Predictions of a model fitted to DFT for real and hypothetical materials (not first-principles results):

* CaZrO3(001) covered by CuPd(110): ML-r2SCAN+rVV10 with HSE06 band edges electron barrier 2.3 eV
* polar orthorhombic hafnia-type HfO2(210) covered by Tl(0001): ML-r2SCAN+rVV10 with HSE06 band edges electron barrier 2.3 eV